Estimated by a model fitted to DFT

ML-predicted r2SCAN+rVV10 predicts that Fm-3m VH2(111) on P42/mnm TaO2(100) has an interface separation energy of 1.64 J m-2.
ML-predicted r2SCAN+rVV10 gives cubic Co$_{2}$MnSi(110) on top of tetragonal WSi$_{2}$(110) an interface separation energy of 4.11 J m-2.
ML-predicted r2SCAN+rVV10 gives Im-3m K(110) on Fm-3m HfO2(111) (remark: this method failed a lab check: work of separation) an interface separation energy of 0.65 J m-2.
ML-predicted r2SCAN+rVV10 predicts that cubic TiIr$_{3}$(110) on top of orthorhombic GeSe(001) (remark: this method failed a lab check: work of separation) has an interface separation energy of 2.75 J m-2.
ML-predicted r2SCAN+rVV10 gives pyrochlore Gd$_{2}$Sn$_{2}$O$_{7}$(110) on top of monoclinic Cu$_{2}$GeS$_{3}$(010) an interface separation energy of 0.87 J m-2.
ML-predicted r2SCAN+rVV10 predicts that I4/mmm HfH2(112) on P4/mmm CoPt(001) has an interface separation energy of 3.56 J m-2.
ML-predicted r2SCAN+rVV10 predicts that orthorhombic NiSi(111) on top of tetragonal CoGa$_{3}$(001) has an interface separation energy of 2.95 J m-2.
ML-predicted r2SCAN+rVV10 gives the La(111)/N-terminated tungsten carbide-structured TaN(0001) interface (remark: this method has passed no lab check, and failed one on pairs that react) a work of interfacial separation per unit area of 5.23 J m-2.
ML-predicted r2SCAN+rVV10 predicts that rhombohedral NiS(02-21) on top of trigonal HfTe$_{2}$(0001) has an interface separation energy of 0.45 J m-2.
ML-predicted r2SCAN+rVV10 gives face-centered cubic Rh(110) on top of cubic ZnTe(100) (remark: this method failed a lab check: work of separation) an interface separation energy of 2.04 J m-2.
ML-predicted r2SCAN+rVV10 gives cubic ZnSe(100) on top of P-AuBr(001) an interface separation energy of 0.3 J m-2.
ML-predicted r2SCAN+rVV10 gives tetragonal TiAl$_{3}$(112) on top of anosovite-type Ta$_{3}$N$_{5}$(110) (remark: this method failed a lab check: work of separation) an interface separation energy of 1.82 J m-2.
ML-predicted r2SCAN+rVV10 gives zircon-type HfSiO$_{4}$(110) on top of orthorhombic SiSe$_{2}$(100) an interface separation energy of 0.17 J m-2.
ML-predicted r2SCAN+rVV10 predicts that Re(0001) on Ni2Si(210) (Co2Si structure) (remark: this method has passed no lab check, and failed one on pairs that react) has a work of interfacial separation per unit area of 4.34 J m-2.
ML-predicted r2SCAN+rVV10 gives Pm-3m ScPt(110) on Fm-3m Pt(110) an interface separation energy of 4.33 J m-2.
ML-predicted r2SCAN+rVV10 predicts that hexagonal PtSn(10-10) on top of monoclinic ZrTe$_{3}$(001) has an interface separation energy of 0.63 J m-2.
ML-predicted r2SCAN+rVV10 gives Na(110) on Nb2O5(110) (B-type pentoxide structure) (remark: this method failed a lab check: a work of adhesion's change between two substrates) a work of interfacial separation per unit area of 1.41 J m-2.
ML-predicted r2SCAN+rVV10 gives the Tl(0001)/VSi$_{2}$(0001) interface (remark: this method has passed no lab check, and failed one on pairs that react) a work of interfacial separation per unit area of 1.37 J m-2.
ML-predicted r2SCAN+rVV10 predicts that cubic LaSn$_{3}$(100) on top of rhombohedral AgInO$_{2}$(01-12) (remark: this method failed a lab check: work of separation) has an interface separation energy of 1.45 J m-2.
ML-predicted r2SCAN+rVV10 gives Ia-3 La2O3(110) on P-4m2 AlInP2(100) [zincblende (110)] an interface separation energy of 1.99 J m-2.
ML-predicted r2SCAN+rVV10 gives P4/mmm BaNb4O6(001) on R-3m Pt2Te3(0001) an interface separation energy of 0.72 J m-2.
ML-predicted r2SCAN+rVV10 predicts that B2 TbZn(110) on top of hexagonal Tb(10-10) has an interface separation energy of 1.78 J m-2.
ML-predicted r2SCAN+rVV10 gives orthorhombic SrSi$_{6}$N$_{8}$(010) on top of orthorhombic InSbS$_{3}$(001) an interface separation energy of 0.67 J m-2.
ML-predicted r2SCAN+rVV10 gives trigonal TiSe$_{2}$(0001) on top of cubic FeCo(110) an interface separation energy of 1.46 J m-2.
ML-predicted r2SCAN+rVV10 predicts that delafossite PtCoO$_{2}$(0001) on top of body-centered cubic W(100) has an interface separation energy of 7.06 J m-2.
ML-predicted r2SCAN+rVV10 gives Pm-3m Ti3AlC(100) on Cmcm Sr3Sn2O7(100) (remark: this method failed a lab check: work of separation) an interface separation energy of 1.82 J m-2.
ML-predicted r2SCAN+rVV10 predicts that tetragonal Ba$_{2}$PbO$_{4}$(001) on top of stannite-type Cu$_{2}$CdSnTe$_{4}$(101) has an interface separation energy of 0.73 J m-2.
ML-predicted r2SCAN+rVV10 gives Cmcm CaAg(001) on R-3m PtCoO2(0001) an interface separation energy of 3.87 J m-2.
ML-predicted r2SCAN+rVV10 predicts that tetragonal Nb$_{5}$Se$_{4}$(100) on top of rhombohedral Sb$_{2}$TeSe$_{2}$(0001) (remark: this method failed a lab check: work of separation) has an interface separation energy of 0.2 J m-2.
ML-predicted r2SCAN+rVV10 predicts that P63/mmc PdTe(10-10) on F-43m InAs(100) (remark: this method failed a lab check: work of separation) has an interface separation energy of 0.68 J m-2.
ML-predicted r2SCAN+rVV10 gives D019 Ti$_{3}$Al(10-10) on top of orthorhombic CaCl$_{2}$(100) (remark: this method failed a lab check: work of separation) an interface separation energy of 0.86 J m-2.
ML-predicted r2SCAN+rVV10 predicts that Immm Na2PtO2(011) on P21/m V2O5(001) has an interface separation energy of 0.97 J m-2.